Estimates for ideal, clean interfaces

At the ML-estimated r2SCAN+rVV10 level, R-3m PtCoO2(0001) on P42/mnm MnF2(101) (remark: this method failed a lab check: work of separation) shows an interfacial work of separation of 2.13 J/m^2.
At the ML-estimated r2SCAN+rVV10 level, Cu3Au(111)/Mo-terminated Mo3Si(110) (remark: this method has passed no lab check, and failed one on pairs that react) shows an interfacial work of separation of 3.94 J/m^2.
At the ML-estimated r2SCAN+rVV10 level, Pbcm PbO(100) on R-3 MgPSe3(0001) shows an interfacial work of separation of 0.24 J/m^2.
According to ML-estimated r2SCAN+rVV10, Fm-3m GeTe(100) on Pbca PdSe2(001) has an interfacial work of separation of 0.55 J/m^2.
According to ML-estimated r2SCAN+rVV10, hexagonal Ti(10-11) deposited on orthorhombic InBr(010) (remark: this method failed a lab check: work of separation) has an interfacial work of separation of 1.68 J/m^2.
At the ML-estimated r2SCAN+rVV10 level, cubic YB6(110) deposited on cubic ZrRh3(110) shows an interfacial work of separation of 6.19 J/m^2.
According to ML-estimated r2SCAN+rVV10, Ir(111)/LaInO3(001) (remark: this method failed a lab check: a work of adhesion's change between two substrates) has an interfacial work of separation of 1.89 J/m^2.
At the ML-estimated r2SCAN+rVV10 level, B2 TmTl(111) deposited on B32 LiGa(111) shows an interfacial work of separation of 1.55 J/m^2.